Surrogate-model predictions

Task: estimate the estimated HSE06 result for an Ag atom occupying a Zn site next to a Hf atom occupying an In site in InGaZnO4 in P2/m (an ordered alloy) (remark: shallow levels aren't counted).
Answer: thermodynamic charge transition level (+2/+1) from the valence band 0.04 eV

Task: estimate the estimated HSE06 result for Be substituting for Hf in the first coordination shell of the O vacancy in ferroelectric orthorhombic HfO2 (remark: shallow levels aren't counted).
Answer: transition level above valence band (+2/0) 1.23 eV

Q: What does surrogate HSE06 give for Ca substituting for Ce paired with a Sn_Ce substitution in fluorite CeO2 (remark: shallow levels aren't counted)?
A: The -2/-3 level, VBM-referenced is 3.46 eV.

Q: What does ML-HSE06 give for the As_O-Zr_Ge pair in rutile GeO2 (remark: shallow levels aren't counted)?
A: The ε(+6/+5) referenced to the valence band edge is 0.13 eV.

Task: estimate the ML-estimated HSE06 result for the C_S-Y_Zn pair in zinc-blende ZnS (remark: shallow levels aren't counted).
Answer: thermodynamic 0/-1 level above the valence band 1.25 eV

Q: What does estimated HSE06 give for the 1NN complex of an interstitial H atom with one Y atom in place of a host In atom in zinc-blende InP (remark: shallow levels aren't counted)?
A: The transition level above valence band (+1/-1) is 1.31 eV.

Q: What does ML-estimated HSE06 give for Te substituting for O in the first coordination shell of substitutional La on the Hf site in hafnon (HfSiO4) (remark: shallow levels aren't counted)?
A: The -1/-2 level relative to the VBM is 6.97 eV.

Q: What does surrogate HSE06 give for Be at a site normally held by Si paired with one Al atom in place of a host Si atom at nearest-neighbour distance in 3C-SiC (remark: shallow levels aren't counted)?
A: The transition level above valence band (-1/-2) is 0.92 eV.

Task: estimate the surrogate HSE06 result for the first-neighbour pair formed by the Ga-on-Y substitution and a single Cl interstitial in bixbyite Y2O3 (remark: shallow levels aren't counted).
Answer: transition level above valence band (+2/+1) 0.6 eV

Q: What does ML-estimated HSE06 give for P on Si's site next to interstitial Cr in β-Si3N4 (remark: shallow levels aren't counted)?
A: The transition level above valence band (-2/-3) is 5.08 eV.

Task: estimate the ML-predicted HSE06 result for the 1NN complex of La at a site normally held by Be with a single O vacancy in α-BeO (remark: shallow levels aren't counted).
Answer: transition level above valence band (0/-1) 6.98 eV

Task: estimate the estimated HSE06 result for Sc on Hf's site next to interstitial O in HfZrO4 in Pc (an ordered alloy) (remark: shallow levels aren't counted).
Answer: E(-1/-3) − E_VBM 2.46 eV

Task: estimate the estimated HSE06 result for a nearest-neighbor pair of N substituting for O and C in place of one O atom in rock-salt MgO (remark: shallow levels aren't counted).
Answer: transition level above valence band (+1/0) 3.14 eV

Q: What does ML-estimated HSE06 give for Ba on Zr's site next to Mg on Zr's site in monoclinic ZrO2 (remark: shallow levels aren't counted)?
A: The -2/-4 charge-state transition energy above the VBM is 2.48 eV.

Task: estimate the estimated HSE06 result for arsenic substituting for aluminum next to a W_Al substitution in α-Al2O3 (remark: shallow levels aren't counted).
Answer: E(0/-1) − E_VBM 5.45 eV

Task: estimate the surrogate HSE06 result for a single N interstitial next to one Ni atom in place of a host Al atom in wurtzite AlN (remark: shallow levels aren't counted).
Answer: ε(-1/-2) referenced to the valence band edge 3.46 eV

Task: estimate the ML-predicted HSE06 result for Ni at an interstitial site and Al substituting for Ca on neighbouring sites in alpha-CaF2 (remark: shallow levels aren't counted).
Answer: +1/0 ionization level above the VBM 8.1 eV

Q: What does estimated HSE06 give for a complex of Ti substituting for Ga and S occupying one N site at nearest-neighbour separation in wurtzite GaN (remark: shallow levels aren't counted)?
A: The +2/+1 ionization level above the VBM is 2.01 eV.

Q: What does ML-HSE06 give for Se substituting for As beside a K atom occupying a Ga site in zinc-blende GaAs in F-43m (remark: shallow levels aren't counted)?
A: The ε(0/-1) − E_V is 0.29 eV.

Task: estimate the surrogate HSE06 result for Au at a Si site next to interstitial Cl in silicon (remark: shallow levels aren't counted).
Answer: position of the 0/-1 level above the VBM 0.88 eV

Q: What does ML-estimated HSE06 give for the Te_O-Fe_i complex in rutile TiO2 (remark: shallow levels aren't counted)?
A: The transition level above valence band (+8/+7) is 0.58 eV.

Q: What does ML-HSE06 give for the nearest-neighbour configuration of a single In atom replacing Ga and an extra N atom between lattice sites in β-Ga2O3 (remark: shallow levels aren't counted)?
A: The transition level above valence band (0/-1) is 2.76 eV.